| crystal | symmetry | method | remark | highest zone-center phonon [cm-1] |
|---|---|---|---|---|
| Ca2KO3 | P-1 | ML-DFT-r2SCAN | without LO-TO splitting | 646 |
| Cu3Y3BaBO10 | Pbam | ML-r2SCAN+U | without LO-TO splitting | 1079 |
| TiMn3Se6 | P3m1 | ML-DFT-r2SCAN | without LO-TO splitting | 263 |
| MnBiSbO4 | Imm2 | ML-r2SCAN+U | without LO-TO splitting | 648 |